At the ML model of a dielectric-dependent hybrid+SOC level, SrZrO3/LaGaO3 on NdScO3(001) (remark: this method failed a lab check) shows a valence band offset Ev(SrZrO₃) − Ev(LaGaO₃) of -0.50 eV.
According to an ML model of a dielectric-dependent hybrid+SOC, a β-Al₁.₅In₀.₂₅Ga₀.₂₅O₃/β-Al₀.₅In₀.₂₅Ga₁.₂₅O₃ heterostructure, coherently strained to (001)-oriented β-Al₀.₅In₀.₅GaO₃ (remark: this method failed a lab check) has a valence band offset Ev(β-Al₁.₅In₀.₂₅Ga₀.₂₅O₃) − Ev(β-Al₀.₅In₀.₂₅Ga₁.₂₅O₃) of -0.35 eV.
According to an ML model of a dielectric-dependent hybrid+SOC, a Pb₀.₅Ca₀.₅HfO₃/Ca₀.₅Ba₀.₅ZrO₃ heterostructure, coherently strained to (001)-oriented Ba₀.₅Ca₀.₅ZrO₃ (remark: this method failed a lab check) has a valence band offset Ev(Ca₀.₅Pb₀.₅HfO₃) − Ev(Ba₀.₅Ca₀.₅ZrO₃) of 1.36 eV.
At the ML model of a dielectric-dependent hybrid+SOC level, a KTaO₃/K₀.₅Na₀.₅Ta₀.₇₅Nb₀.₂₅O₃ heterostructure, coherently strained to (001)-oriented La₀.₅Y₀.₅ScO₃ (remark: this method failed a lab check) shows a valence band offset Ev(KTaO₃) − Ev(K₀.₅Na₀.₅Ta₀.₇₅Nb₀.₂₅O₃) of -0.07 eV.
At the ML model of a dielectric-dependent hybrid+SOC level, a β-AlGaO₃/β-Al₁.₅In₀.₂₅Ga₀.₂₅O₃ heterostructure, coherently strained to (010)-oriented β-AlGaO₃ (remark: this method failed a lab check) shows a valence band offset Ev(β-AlGaO₃) − Ev(β-Al₁.₅In₀.₂₅Ga₀.₂₅O₃) of 0.19 eV.
According to an ML model of a dielectric-dependent hybrid+SOC, NaTa0.25Nb0.75O3/PbTiO3 on SrTiO3(001) (remark: this method failed a lab check) has a valence band offset Ev(NaTa₀.₂₅Nb₀.₇₅O₃) − Ev(PbTiO₃) of -1.30 eV.
According to an ML model of a dielectric-dependent hybrid+SOC, a PbSn₀.₅Zr₀.₅O₃/Pb₀.₅Ba₀.₅SnO₃ heterostructure, coherently strained to (001)-oriented Ba₀.₅Ca₀.₅TiO₃ (remark: this method failed a lab check) has a valence band offset Ev(PbZr₀.₅Sn₀.₅O₃) − Ev(Ba₀.₅Pb₀.₅SnO₃) of 0.61 eV.
According to an ML model of a dielectric-dependent hybrid+SOC, a NaSbO₃/Na₀.₅K₀.₅SbO₃ heterostructure, coherently strained to (001)-oriented SrTiO₃ (remark: this method failed a lab check) has a valence band offset Ev(NaSbO₃) − Ev(K₀.₅Na₀.₅SbO₃) of -0.17 eV.
According to an ML model of a dielectric-dependent hybrid+SOC, a SrTi₀.₇₅Sn₀.₂₅O₃/Ag₀.₅Na₀.₅TaO₃ heterostructure, coherently strained to (001)-oriented K₀.₅Ag₀.₅SbO₃ (remark: this method failed a lab check) has a valence band offset Ev(SrSn₀.₂₅Ti₀.₇₅O₃) − Ev(Na₀.₅Ag₀.₅TaO₃) of -0.39 eV.
At the ML model of a dielectric-dependent hybrid+SOC level, NaTaO3/CaHfO3 on AgNbO3(001) (remark: this method failed a lab check) shows a valence band offset Ev(NaTaO₃) − Ev(CaHfO₃) of 0.10 eV.
According to an ML model of a dielectric-dependent hybrid+SOC, an Ag₀.₅Na₀.₅SbO₃/PbSn₀.₇₅Hf₀.₂₅O₃ heterostructure, coherently strained to (001)-oriented GdScO₃ (remark: this method failed a lab check) has a valence band offset Ev(Na₀.₅Ag₀.₅SbO₃) − Ev(PbHf₀.₂₅Sn₀.₇₅O₃) of -0.04 eV.
At the ML model of a dielectric-dependent hybrid+SOC level, a Ca₀.₅Pb₀.₅Zr₀.₅Ge₀.₅O₃/NaSbO₃ heterostructure, coherently strained to (001)-oriented K₀.₅Ag₀.₅NbO₃ (remark: this method failed a lab check) shows a valence band offset Ev(Ca₀.₅Pb₀.₅Zr₀.₅Ge₀.₅O₃) − Ev(NaSbO₃) of 1.64 eV.
At the ML model of a dielectric-dependent hybrid+SOC level, K0.5Na0.5SbO3/LaScO3 on SrTiO3(001) (remark: this method failed a lab check) shows a valence band offset Ev(K₀.₅Na₀.₅SbO₃) − Ev(LaScO₃) of -0.81 eV.
According to an ML model of a dielectric-dependent hybrid+SOC, LaScO3/NaNbO3 on SrTiO3(001) (remark: this method failed a lab check) has a valence band offset Ev(LaScO₃) − Ev(NaNbO₃) of 0.15 eV.
At the ML model of a dielectric-dependent hybrid+SOC level, NaTaO3/PbSnO3 on Ba0.5Sr0.5HfO3(001) (remark: this method failed a lab check) shows a valence band offset Ev(NaTaO₃) − Ev(PbSnO₃) of -0.35 eV.
According to an ML model of a dielectric-dependent hybrid+SOC, LuInO3/BaSnO3 on AgTaO3(001) (remark: this method failed a lab check) has a valence band offset Ev(LuInO₃) − Ev(BaSnO₃) of 1.21 eV.